Machine-learning estimates, not calculations

crystal & theory & remark & result \\
\hline
Pb(111) on HfO2(111) (baddeleyite structure) & ML-predicted r2SCAN+rVV10 & this method failed a lab check: a work of adhesion's change between two substrates & ideal work of separation (W_sep) 0.5 J/m² \\
BaCu4S3(010) [Cmcm] deposited on Al6Ge5(11-20) [R-3c] & ML-predicted r2SCAN+rVV10 & - & separation work 0.8 J/m² \\
Bi4Se3(0001) [R-3m] deposited on Zr5Te4(100) [I4/m] & ML-predicted r2SCAN+rVV10 & - & separation work 0.5 J/m² \\
WC(10-10) [P-6m2] deposited on Ba2Nb5O9(001) [P4/mmm] & ML-predicted r2SCAN+rVV10 & - & separation work 2.8 J/m² \\
Pb(100) [Fm-3m] deposited on BP(110) [F-43m] & ML-predicted r2SCAN+rVV10 & this method failed a lab check: work of separation & separation work 1 J/m² \\
R-3c Ti2O3(0001) on Fm-3m Ir(100) & ML-predicted r2SCAN+rVV10 & - & separation work 3.4 J/m² \\
Fm-3m Co2FeGa(111) on P21/m TaSe3(10-1) & ML-predicted r2SCAN+rVV10 & - & separation work 1.6 J/m² \\
Pa(101) [I4/mmm] deposited on Ir(110) [Fm-3m] & ML-predicted r2SCAN+rVV10 & - & separation work 6.7 J/m² \\
P31c Si3N4(10-10) on Fm-3m ThO2(110) & ML-predicted r2SCAN+rVV10 & - & separation work 2.2 J/m² \\
Fm-3m VH2(111) on I4/mmm Pt2Si(101) & ML-predicted r2SCAN+rVV10 & - & separation work 2.1 J/m² \\
Ti5Si3(10-11) [P6_3/mcm] deposited on YbIn(110) [Pm-3m] & ML-predicted r2SCAN+rVV10 & - & separation work 2.3 J/m² \\
HfSi(001) [Pnma] deposited on V2AlC(0001) [P6_3/mmc] & ML-predicted r2SCAN+rVV10 & - & separation work 4.1 J/m² \\
Al(110) [Fm-3m] deposited on Co2FeAl(100) [Fm-3m] & ML-predicted r2SCAN+rVV10 & - & separation work 4.6 J/m² \\
TbZn(110) [Pm-3m] deposited on HfW2(110) [Fd-3m] & ML-predicted r2SCAN+rVV10 & - & separation work 3.6 J/m² \\
HfRu(110) [Pm-3m] deposited on NbAs(001) [I4_1md] & ML-predicted r2SCAN+rVV10 & - & separation work 4.3 J/m² \\
AlNbO4(20-1) [C2/m] deposited on BaSiN2(010) [Cmce] & ML-predicted r2SCAN+rVV10 & - & separation work 0.8 J/m² \\